Calculated results with some random noise added

With approximate HSE06, we obtain for Al on Ga's site next to a vacancy of In in InGaZnO4 [P2/m] (an ordered alloy) (remark: the host may rearrange around Al_Ga–v_In(0); Al_Ga–v_In can rearrange into a lower defect; the host may rearrange around v_In(0)) an association energy for neutral defects (energy cost of separating the pair) of 0.29 eV. With approximate HSE06, we obtain for the aluminum-zirconium pair (Al_Si–Zr_Si) in low quartz (SiO2) an association energy for (Al_Si–Zr_Si)[0] formed from Al_Si[0] + Zr_Si[0] (energy cost of separating the pair) of 0.25 eV. With approximate HSE06, we obtain for the aluminum-oxygen pair (Al_Si–O_C) in 3C-SiC [F-43m] an association energy for Fermi energy at the conduction band edge (energy cost of separating the pair) of 1.55 eV. With approximate HSE06, we obtain for Zn on Si's site next to interstitial C in diamond cubic Si [Fd-3m] (remark: Zn_Si–C_i can rearrange into a lower defect) an association energy for (Zn_Si–C_i)[-2] formed from Zn_Si[-2] + C_i[0] (energy cost of separating the pair) of 0.87 eV. With approximate HSE06, we obtain for the beryllium-vacancy pair (Be_Ga–V_O) in monoclinic Ga2O3 an association energy for (Be_Ga–V_O)[+1] formed from Be_Ga[-1] + V_O[+2] (energy cost of separating the pair) of 2 eV. Calculations on C on N's site next to Cd on Ga's site in wurtzite GaN [P63mc] with approximate HSE06 (remark: C_N–Cd_Ga(+4) may not be converged; the host may rearrange around C_N(+3)) yield an association energy for Fermi energy at the valence band edge (energy cost of separating the pair) of 4.91 eV. With approximate HSE06, we obtain for the oxygen-oxygen pair (O_i–O_i) in α-Al2O3 an association energy for neutral defects (energy cost of separating the pair) of 0.37 eV.